Neural-network predictions for materials that may not exist (not first-principles results).

1. InPdSr (No. 14): ML-r2SCAN meta-GGA lowest plasmon 10.2 eV
2. HgIn6S4 (Fmmm): ML-r²SCAN+rVV10 (remark: probably metallic, and in good metals electrons carry most of the heat) minimum lattice thermal conductivity 0.389 W/(m K)
3. Ru3Y2Si5 (No. 128): ML-r2SCAN meta-GGA magnetic moment 0.000 μB per atom
4. alpha-BiSeO3Cl: ML-r2SCAN meta-GGA largest thickness coupling k2 0.65 %
5. Ga3Rh4Ni (No. 166): ML-r2SCAN meta-GGA magnon bandwidth 117 meV
6. NiFe5P2 (No. 115): ML-r2SCAN meta-GGA spin polarisation of current 60 %
7. Pt6Ni3CoV7Sc5 (No. 123): ML-r2SCAN meta-GGA hydrostatic bulk modulus 159 GPa
8. CdPu3K2Si2O16 (No. 2): ML-r²SCAN shifted to the HSE06 gap refractive index at 589 nm (along c) 2.00